Throughout this document, values are a machine-learned model's estimates of what the named functional would produce, not calculations or measurements. Some random noise has been added.

If ML-DFT-HSE06 is used for the nearest-neighbour pair of substitutional Sb on the S site and substitutional Se on the S site in single-layer molybdenum disulfide, the resulting neutral-pair binding energy is 0.0 eV.
What does ML-DFT-HSE06 give for the binding energy (positive if bound) for neutral pair from neutral constituents of Ru on Ge's site next to interstitial Mn in zinc-blende SiGe (F-43m, an ordered alloy)? 1.7 eV.
The ML-DFT-r2SCAN result for the dopant segregation energy (positive if the dopant prefers the semiconductor interior to every interface site) of an interface between ruthenium dioxide (rutile type) and SiGe(001) containing Be substituting for Si (remark: an idealized interface) is about -0.9 eV.
ML-DFT-r2SCAN puts the segregation energy (final minus initial energy as the dopant leaves the semiconductor interior for the best interface site) for an interface between Hf2Cu and SiGe(110) containing S at an interstitial site (remark: an idealized interface) at -2.2 eV.
For Re on Ge's site next to Y on Si's site in zinc-blende SiGe (F-43m, an ordered alloy), ML-DFT-HSE06 gives the complex binding energy (neutral defects, energy released on pairing) as about 2.0 eV.
For a system consisting of the F_i defect at the interface that germanium(110) forms with AuGa (relaxed from COD 9008926) (remark: an idealized interface), the ML-DFT-r2SCAN best-site segregation energy (interface minus semiconductor interior) is -1.3 eV.
Note on a single C interstitial bound to a cluster of three S substituted next to a vacancy in diamond-cubic Ge (remark: all defects neutral): stepwise interstitial binding energy with ML-DFT-HSE06 is 1.37 eV.
For a system consisting of the tin/silicon(111) interface with one Sc atom in an interstitial position (remark: an idealized interface), the ML-DFT-r2SCAN dopant segregation energy (positive if the dopant prefers the semiconductor interior to every interface site) is about -1.8 eV.
Evaluating the relaxed separation work for rhodium(111) on dinickel boride (101) with Cl at 0.85 monolayer coverage where the two meet (remark: not checked against measurements) with ML-DFT-r2SCAN gives about 1.7 J/m^2.
If you need the capture energy (drop in energy on adding one neutral interstitial to the neutral cluster) for a monovacancy with three As substituted in its first shell in elemental silicon (Si) after capturing interstitial Ru, ML-DFT-HSE06 gives 1.8 eV.
The ML-r2SCAN+rVV10 value of the work of separation (relaxed, with the impurity staying on whichever surface gives the lower energy) for the gold(001)/lithium metasilicate (100) boundary decorated with 1.0e15 atoms/cm² of H (remark: this method failed a lab check: a work of adhesion's change between two substrates) is 0.5 J/m^2.
Evaluating the relaxed adhesion energy (work per area to split the interface, minimized over which surface keeps the impurity) for osmium(0001) in contact with niobium pentoxide (110) across an interface containing N at a dose of 6.8e14 cm^-2 (remark: not checked against measurements) with ML-DFT-r2SCAN gives 0.6 J/m^2.
